- H16C12Cl3O4F [P-1]: ML-r2SCAN+rVV10 mh* (DOS) 9.9 mₑ